These calculated values have been blurred a little, so none is exact.

The short answer is that the approximate r²SCAN+rVV10 with HSE06 band edges hole Schottky barrier for WN(10-10) [P-6m2] on top of MoO$_3$(100) [Pnma] (remark: this method failed a lab check: a barrier's change between two metals on one substrate) is 3.22 eV.
The ideal work of separation obtained with approximate r²SCAN+rVV10 for the Ca$_3$Ti$_2$O$_7$(100) [Cmc2$_1$]/La$_2$Si$_2$O$_7$(011) [P2$_1$/c] interface is 0.79 J/m².
The approximate r²SCAN+rVV10 data give the rigid work of separation for a ZrC(100) contact to 1L SnSe (remark: the sheet didn't stay whole) as about 0.81 J/m².
The entry for the O-Y pair (O$_{i}$–Y$_{Al}$) in α-Al$_2$O$_3$ (R-3c) records the approximate DFT-HSE06 metastable (-1/0) CTL below the CBM as about 3.96 eV.
The approximate HSE06 + SOC functional places the electron barrier from the first layer into the second layer for the Si$_{0.34375}$Ge$_{0.65625}$/Si heterojunction, coherently strained to (001)-oriented Ge at about -0.82 eV.
Approximate r²SCAN+rVV10 with HSE06 band edges predicts the electron barrier from the substrate into the film for La$_4$Ti$_3$O$_{12}$(0001) [R-3]/InGaO$_3$(0001) [P6$_3$/mmc] to be about 2.00 eV.
Question: For BiCuS$_2$(001) [Pnma]/Ge(100) [Fd-3m], what is the electron barrier from the substrate into the film in approximate r²SCAN+rVV10 with HSE06 band edges? Answer: -0.2 eV.
Question: For the β-Al$_{0.75}$In$_{0.5}$Ga$_{0.75}$O$_3$/β-Al$_{1.25}$Ga$_{0.75}$O$_3$ heterojunction, coherently strained to (010)-oriented β-Ga$_2$O$_3$ (remark: this method failed a lab check: barrier for holes), what is the hole barrier from the first layer into the second layer in approximate dielectric-dependent hybrid + SOC? Answer: about 0.0 eV.
The short answer is that the approximate PBE0 (-2/0) CTL above the VBM for the vacancy-Ti pair (Va$_{Ga}$–Ti$_{Ga}$) in monoclinic Ga$_2$O$_3$ is about 1.41 eV.
[approximate DFT-HSE06] The binding energy (isolated defects minus complex) for Fermi level at the host's own trapped hole's level for the H-Al pair (H$_{i}$–Al$_{Ti}$) in anatase (TiO$_2$) (remark: the host may rearrange around Al_Ti(+1)) is about 0.30 eV.
Next is the Ge-C pair (Ge$_{Ga}$–C$_{O}$) in β-Ga$_2$O$_3$ (C2/m) (remark: the host may rearrange around C_O–Ge_Ga(+7); C_O–Ge_Ga(+7) may not be converged; C_O–Ge_Ga(+5) may not be converged; the host may rearrange around C_O–Ge_Ga(+5)), where approximate PBE0 puts the (+5/+7) CTL above the VBM at 1.1 eV.
For a substitutional P impurity (Ge or Si site) at the Ge-on-Si(001) interface (1.69×10¹⁴ atoms/cm²), the approximate DFT-r2SCAN energy for Si-site substitution in the second atomic layer of Si with respect to the main interfacial site is about 0.01 eV.
